Crystal & Space group & System & Functional & Formation energy [eV] \\
\hline
InS$_2$ & Pnnm & neutral sulfur-site vacancy, μ_S at the S-rich limit & ML-r2SCAN & 0.49 \\